{"formula": "Ba3Zn6Ga2O12", "sg": "#9", "xc": "ML-DFT (r2SCAN)", "hole mass [m_e]": 5}
{"formula": "Na3LaBi2Se6", "sg": "#143", "xc": "ML-r2SCAN+rVV10", "hole mass [m_e]": 1.1}
{"formula": "MgCaNiWO6", "sg": "#7", "xc": "ML-r2SCAN+U", "hole mass [m_e]": 7}
{"formula": "Cs3Y2I9", "sg": "#194", "xc": "ML-r2SCAN+rVV10", "hole mass [m_e]": 1.2}
{"formula": "LiFr2RhCl6", "sg": "#164", "xc": "ML-r2SCAN+rVV10", "hole mass [m_e]": 7}
{"formula": "MgGeN2", "sg": "#33", "xc": "ML-DFT (r2SCAN)", "hole mass [m_e]": 1.5}
{"formula": "KAgZnS2", "sg": "#13", "xc": "ML-r2SCAN+rVV10", "hole mass [m_e]": 0.9}
{"formula": "BaAg2CuV2O8", "sg": "P-1", "xc": "ML-r2SCAN+U", "hole mass [m_e]": 7}